Crystal & Space group & System & Functional & Remark & Result \\
\hline
Na2Pd2USe4 & C2/m & - & ML-HSE06 hybrid DFT & - & predicted band gap 0.00 eV \\
rhombohedral SrNi2(AsO4)2 & R-3, rhombohedral & - & ML-r2SCAN+U & without LO-TO splitting & ω_max(Γ) 901 1/cm \\
rhombohedral BaTi9Co3Bi7O33 & R3c, rhombohedral & - & ML-r2SCAN meta-GGA & - & predicted band gap 1.64 eV \\
hexagonal CrIn3Ag3Sn16Ir & P63/mmc, hexagonal & Ir_Ag–Ag_Ir double antisite, charge: 0 & ML-r2SCAN meta-GGA & - & swap energy ΔE_swap for two nearby atoms 0.69 eV \\
monoclinic NiTe6O13 & Pm, monoclinic & - & ML-r2SCAN+U and PBEsol+U & - & εs 24.5 \\
orthorhombic NeSF6 & Cmcm, orthorhombic & - & ML-r2SCAN+rVV10 & - & formation energy -1.73 eV/atom \\
trigonal Fe3IrTe4(10-14) slab & P-3m1, trigonal & - & ML-r2SCAN meta-GGA & - & surface energy per unit area 0.28 J m⁻² \\
Ir2NbAl & I4/mmm & - & ML-r2SCAN meta-GGA & - & shear modulus of elasticity 102 GPa \\